## Sr5Mg5Sn2As3Pt4 (R-3m)
ML-DFT (r2SCAN) results
elastic constant (C12): 47 GPa